RhIn on a Si(001) substrate, with segregated In was studied in ML-DFT-r2SCAN, where its interface energy per unit area equals 0.15 J/m2.
A Li-on-Mg substitution (LiMg) in tetragonal Mg2PdO4 [P4/nmm, #129] was studied in ML-DFT-HSE06 (remark: further charges may be stable), where its trap level E_t − E_v (−1/0) equals 0.50 eV.
a-HZO (Zr:Hf = 84:16) was studied in ML-r²SCAN with HSE06's shift (remark: a learned potential made the glass; this method failed a lab check), where its estimated Tauc gap equals 5.08 eV.
Within ML-DFT-r2SCAN, a neutral missing O atom (VO) in monoclinic ordered La3In0.25Ga0.75O6 [Cc, #9] (under oxygen-rich conditions) is found to have an E_f of 3.98 eV.